Estimates from a network trained on simulations for real and hypothetical materials (not simulated directly)

formula	space group	case	theory	remark	result
Rb2NaNiF6	I4/mmm	(100) surface, from the bulk band edges	ML-DFT-HSE06	-	ionisation energy 8.50 eV
ZrCo<sub>5</sub>Ga<sub>7</sub>	No. 44	-	ML-DFT-r2SCAN	-	B<sub>0</sub> 146 GPa
C<sub>5</sub>H<sub>6</sub>ClGa<sub>3</sub>O	No. 62	-	ML-r²SCAN+rVV10	-	hole eff. mass 3.7 m₀
Li<sub>2</sub>SiP<sub>2</sub>	No. 139	missing phosphorus atom (V<sub>P</sub>)	ML-DFT-HSE06	further charges may be stable	(0/−) level relative to the valence band maximum 1.37 eV
Ag2Ni2ReO6	C2/m	-	ML-r²SCAN+U	-	hole eff. mass 2.52 m₀
SrCuAs	P-6m2	-	ML-DFT-r2SCAN	-	modulus of rigidity 43.5 GPa
Sm<sub>3</sub>IrS<sub>4</sub>	No. 221	(221) surface plane	ML-DFT-r2SCAN	-	surface energy σ 0.67 J/m²
I-42d CdSiAs2(110) on P63mc CdS(10-10)	-	-	ML-r²SCAN+rVV10	this method failed a lab check	work of separation 0.61 J/m²
CdTe/Cd0.3125Mg0.6875Te on CdTe(110)	-	-	ML-HSE06 + SOC	this method failed a lab check	valence band offset of CdTe with respect to Cd<sub>0.3125</sub>Mg<sub>0.6875</sub>Te 0.44 eV
AgAsOS	P21	-	ML-DFT-r2SCAN	-	hole eff. mass 1.39 m₀
YSnF<sub>7</sub>	No. 4	-	ML-DFT-r2SCAN	-	hole eff. mass 19.8 m₀
SrAgSi<sub>2</sub>	No. 129	-	ML-DFT-r2SCAN	-	ρ(300 K) 30.0 uOhm cm
BeAl<sub>2</sub>SnAs<sub>4</sub>	No. 121	(101) surface plane	an ML model of the study of adsorption in HSE06+D4 (starting from r²SCAN's structures)	-	H* adsorption energy ΔE<sub>ads</sub> (hybrid DFT, HSE06+D4) -0.34 eV
Ca<sub>2</sub>CN	No. 123	single C ↔ N site swap, charge: 0	ML-DFT-r2SCAN	-	site-exchange energy for two neighboring atoms 1.26 eV
amorphous Y52Al48 oxide	-	-	ML-DFT-r2SCAN	a learned potential made the glass	dielectric constant κ (static) 13.8
Ba2Ti3Ta4O18	P21/c	O vacancy	ML-DFT-HSE06	further charges may be stable	(0/−) level relative to the valence band maximum 4.24 eV
ZnIr<sub>2</sub>Ge<sub>2</sub>	No. 189	neutral missing zinc atom (V<sub>Zn</sub>), Zn-rich limit	ML-DFT-r2SCAN	-	formation enthalpy 0.94 eV
Ta<sub>3</sub>Ru/a-ZrO<sub>2</sub> gate stack	-	-	ML-DFT-r2SCAN	a learned potential made the glass; this method failed a lab check	WF_eff 3.96 eV
AuCr/a-ZrO<sub>2</sub> gate stack	-	-	ML-DFT-r2SCAN	a learned potential made the glass	ideal work of separation with unrelaxed surfaces 1.61 J/m²
Fd-3m MgSc<sub>2</sub>S<sub>4</sub>(110)/P6<sub>3</sub>/mmc WSe<sub>2</sub>(0001) interface, coincidence cell 2	-	-	ML-r²SCAN+rVV10	this method failed a lab check	work of separation 0.22 J/m²
CuBiClO<sub>2</sub>	No. 186	(10-10) surface plane	ML-r²SCAN+rVV10	-	ionisation energy 5.88 eV
C<sub>14</sub>H<sub>6</sub>CuN<sub>7</sub>	No. 20	(110) surface plane, from the bulk band edges	ML-DFT-HSE06	-	ionisation energy 6.50 eV
AgAlP<sub>2</sub>S<sub>6</sub>	No. 43	arsenic-on-sulfur substitution (As<sub>S</sub>), under the most favorable growth conditions for the defect	ML-r²SCAN with HSE06 band edges	further charges may be stable	formation energy with the Fermi level at midgap 1.30 eV
Se<sub>2</sub>HgSiTe<sub>3</sub>S	No. 8	-	ML-r²SCAN+rVV10	-	static dielectric constant κ 17.2